Approximate values: calculated results with some random noise added.

With approximate r2SCAN, the E$_{mig}$ for 3D diffusion for diffusion of interstitial Ca in cuprite copper(I) oxide (q = +2) is about 0.25 eV.
Note that the approximate r2SCAN E$_{mig}$ for 3D diffusion for vacancy-mediated Li diffusion on the Mg sublattice in magnesium oxide (q = -3) (remark: The guest and the vacancy have formal charges of one sign, so they may repel, and be kept together only by the definition) is about 2.0 eV.
Approximate HSE06 puts the E$_{mig}$ for 3D diffusion for Ti migration by the vacancy mechanism in AlAs (F-43m, zinc-blende, on Al's site, paired with a vacancy of Al, charge -2) at 1.7 eV.
If approximate r2SCAN is used for diffusion of interstitial Cr in cuprite copper(I) oxide (q = +1, unpaired electrons: 5) (remark: The search reached its limit of time before it had tried every likely hop, so a lower path is likelier than usual; In HSE06, in the smaller cell, the end of a hop relaxed to below the form that HSE06's barrier counts from, so that barrier may be too low by about 0.2 eV), the resulting E$_{mig}$ for 3D diffusion is about 1.0 eV.
Result for vacancy-mediated Se diffusion on the As sublattice in ordered zinc blende In$_{0.5}$Ga$_{0.5}$As (q = +2) (remark: The guest and the vacancy have formal charges of one sign, so they may repel, and be kept together only by the definition), approximate r2SCAN level, migration energy in the (0 0 1) plane: about 2.4 eV.
Turning to diffusion of interstitial Mn in zircon-type hafnium silicate (q = 0, unpaired electrons: 3), the approximate r2SCAN migration barrier E$_{m}$ in the [0 0 1] direction amounts to 0.26 eV.
[approximate r2SCAN] The E$_{mig}$ for 3D diffusion for Ag migration by the vacancy mechanism in TiN (Fm-3m, rock-salt, on Ti's site, paired with a vacancy of Ti) is about 3.46 eV.
Result for diffusion of interstitial Ru in bixbyite yttria (q = +2) (remark: At the highest saddle the closed shell isn't the lowest electronic state; If the spin changes on the way, to 2 unpaired electrons, the barrier in r2SCAN could be as low as 3.00 eV; If the spin changes on the way, to 2 unpaired electrons, the barrier in HSE06 could be as low as 3.08 eV; If the spin changes on the way, to 4 unpaired electrons, the barrier in r2SCAN in the smaller cell could be as low as 3.35 eV), approximate r2SCAN level, E$_{mig}$ for 3D diffusion: about 3.7 eV.
Estimated E$_{mig}$ for 3D diffusion for diffusion of interstitial S in indium phosphide (q = 0) (approximate HSE06): 0.74 eV.
